All results below come from a machine-learned surrogate that estimates what the named method would give; none is a calculation or measurement. Some random noise has been added.

ML-HSE | a complex of substitutional Sb and vanadium in an interstitial position in diamond cubic elemental silicon | E_b for neutral pair from neutral constituents (positive = bound) | 0.4 eV
What does ML-r²SCAN give for the bulk-to-interface segregation energy of Ru at an interstitial site at the interface that Si(110) forms with Cu (remark: an idealized interface)? -1.9 eV.
What does ML-r²SCAN+rVV10 give for the work of adhesion (energy per area to part the interface into relaxed surfaces, leaving the impurity where the energy is lower) of a layer of Co(0001) on a substrate of delafossite-type PtCoO₂(011̄2) with 0.23 ML of Cl sandwiched between them (remark: this method has passed no lab check, and failed one on pairs that react)? 0.7 J m-2.
The ML-HSE data give the E_bind for neutral pair from neutral constituents (energy released on pairing) for the boron–hafnium complex (Bᵢ–Hf_{Ge}) in zinc-blende Si₀.₅Ge₀.₅ (F4̄3m, #216, an ordered alloy) as 3.6 eV.
The table lists the ML-HSE binding energy of the complex (> 0 is attractive) for neutral defects for a complex of niobium substituting for gallium and zirconium substituting for gallium in beta-gallium oxide as 0.3 eV.
This section concerns the zirconium–hydrogen complex (Zrᵢ–H_{N}) in c-boron nitride, whose binding energy (positive if they attract) (between neutral defects) in ML-HSE is 5.8 eV.
When the Zn(0001)/rhombohedral trifluoride-type AlF₃(112̄0) boundary decorated with 6.5e14 S atoms per square centimetre (remark: not checked against measurements) is treated with ML-r²SCAN, the separation energy per unit area (after relaxation, impurity kept on the side that minimizes the energy) is about 0.24 J m-2.
For C on Se's site next to interstitial Sc in zinc-blende ZnSe (F-43m), the ML-HSE binding energy (positive if they attract) (between neutral defects) is about 4.38 eV.
